WScBO₆ [C2, no. 5] / ML-HSE / estimated electronic band gap Eg with SOC included 4.32 eV
Na₂LiTaS₄ (sodium lithium tantalum sulfide) [P4̄2m, no. 111] / ML-r²SCAN + spin-orbit coupling / spin-splitting energy ΔE (VB) 0.03 meV